Machine-learning estimates, not calculations

compound  theory  remark  work of separation [J/m²]
Pnma Fe3C(010) on R-3c Al2O3(01-12)  ML-predicted r²SCAN+rVV10  this method failed a lab check: work of separation  2.6